monolayer PtS2 on TiC(100) / ML-r2SCAN+rVV10 / unrelaxed interfacial cleavage energy 0.69 J m-2